Surrogate-model predictions

At the ML-predicted r2SCAN+rVV10 level, a delafossite PtCoO2(0001)/cubic NiAl(111) junction shows a work of separation of 5.38 J/m².
At the ML-predicted r2SCAN+rVV10 level, a trigonal SrMg2Bi2(0001)/cubic BaZrO3(110) junction shows a work of separation of 1.02 J/m².
At the ML-predicted r2SCAN+rVV10 level, a hexagonal Hf2S(0001)/cubic RuS2(100) junction (remark: this method failed a lab check: work of separation) shows a work of separation of 3.62 J/m².
At the ML-predicted r2SCAN+rVV10 level, P63/mmc Mg(10-10) on I4/mcm Hf2Ge(112) shows a work of separation of 2.39 J/m².
At the ML-predicted r2SCAN+rVV10 level, a monoclinic Nb6C5(110)/orthorhombic Ba2ZnSb2(110) junction (remark: this method failed a lab check: work of separation) shows a work of separation of 1.54 J/m².
At the ML-predicted r2SCAN+rVV10 level, a rhombohedral LiPb(11-20)/cubic HfO2(110) junction (remark: this method failed a lab check: work of separation) shows a work of separation of 1.6 J/m².
At the ML-predicted r2SCAN+rVV10 level, a tetragonal Nb5Te4(100)/cubic ScPtSb(110) junction (remark: this method failed a lab check: work of separation) shows a work of separation of 1 J/m².
According to ML-predicted r2SCAN+rVV10, a cubic YZn(100)/tetragonal TaO2(100) junction has a work of separation of 2.17 J/m².
According to ML-predicted r2SCAN+rVV10, P63/mmc Tb(0001) on P42/mnm MgF2(110) (remark: this method failed a lab check: work of separation) has a work of separation of 0.94 J/m².
At the ML-predicted r2SCAN+rVV10 level, a hexagonal Ti2GaC(0001)/triclinic Nb2Se9(010) junction (remark: this method failed a lab check: work of separation) shows a work of separation of 3.76 J/m².
According to ML-predicted r2SCAN+rVV10, a tetragonal Hf2Ge(112)/monoclinic Ta2Te3(20-1) junction has a work of separation of 1.38 J/m².
According to ML-predicted r2SCAN+rVV10, a tetragonal Pd4S(110)/tetragonal ZnSiAs2(100) junction (remark: this method failed a lab check: work of separation) has a work of separation of 2.55 J/m².
At the ML-predicted r2SCAN+rVV10 level, a H-phase Ti2AlN(0001)/monoclinic Ta6S(100) junction shows a work of separation of 4.09 J/m².
According to ML-predicted r2SCAN+rVV10, a rhombohedral As(0001)/zinc-blende BN(110) junction (remark: this method failed a lab check: work of separation) has a work of separation of 0.3 J/m².
At the ML-predicted r2SCAN+rVV10 level, R-3c AlF3(01-12) on Fm-3m NaH(100) shows a work of separation of 0.38 J/m².
At the ML-predicted r2SCAN+rVV10 level, a cubic ZnSe(110)/rhombohedral KNdTe2(10-14) junction shows a work of separation of 0.33 J/m².
According to ML-predicted r2SCAN+rVV10, a trigonal MgO2H2(0001)/hexagonal CdSe(0001)A junction has a work of separation of 0.28 J/m².
At the ML-predicted r2SCAN+rVV10 level, a hexagonal Mo2GaC(10-12)/NaCl-type ThP(100) junction shows a work of separation of 2.11 J/m².
At the ML-predicted r2SCAN+rVV10 level, Pm-3m NbRh3(100) on Fm-3m CsF(100) (remark: this method failed a lab check: work of separation) shows a work of separation of 0.58 J/m².
At the ML-predicted r2SCAN+rVV10 level, a Mg(0001)/PbWO4(101) (scheelite type) stack (remark: this method failed a lab check: a work of adhesion's change between two substrates) shows a work of separation of 0.55 J/m².
According to ML-predicted r2SCAN+rVV10, Im-3m Fe(110) on P3221 SiO2(01-11) (remark: this method failed a lab check: work of separation) has a work of separation of 1.96 J/m².
According to ML-predicted r2SCAN+rVV10, a cubic ZnTe(111)B/trigonal Se(10-10) junction has a work of separation of 0.27 J/m².
According to ML-predicted r2SCAN+rVV10, Pb(001) on InTaO4(−111) (wolframite structure) (remark: this method failed a lab check: a work of adhesion's change between two substrates) has a work of separation of 0.48 J/m².
According to ML-predicted r2SCAN+rVV10, a tetragonal Hf3Si2(110)/rhombohedral YOF(0001) junction (remark: this method failed a lab check: work of separation) has a work of separation of 1.28 J/m².
According to ML-predicted r2SCAN+rVV10, a ReO3-type ScF3(110)/cubic SrTiO3(110) junction has a work of separation of 2.3 J/m².
According to ML-predicted r2SCAN+rVV10, Fm-3m InTe(110) on Fm-3m TaC(100) has a work of separation of 1.1 J/m².
According to ML-predicted r2SCAN+rVV10, a Cr(110)/Ti-ended Ti5Si3(10−11) (Mn5Si3 type) stack (remark: this method has passed no lab check, and failed one on pairs that react) has a work of separation of 3.65 J/m².
According to ML-predicted r2SCAN+rVV10, an orthorhombic IrSi(101)/cubic ZnTe(110) junction (remark: this method failed a lab check: work of separation) has a work of separation of 1.05 J/m².
At the ML-predicted r2SCAN+rVV10 level, F-43m InP(111)B on R-3m KSmS2(0001) shows a work of separation of 0.46 J/m².
At the ML-predicted r2SCAN+rVV10 level, C2/m TaAs2(20-1) on Pnma SrCaSi(100) (remark: this method failed a lab check: work of separation) shows a work of separation of 1.44 J/m².
At the ML-predicted r2SCAN+rVV10 level, a β-Ta2N(0001)/cubic NbRuSb(110) junction (remark: this method failed a lab check: work of separation) shows a work of separation of 4.18 J/m².
According to ML-predicted r2SCAN+rVV10, a hexagonal TiB2(10-12)/tetragonal TaAs(001) junction has a work of separation of 4.14 J/m².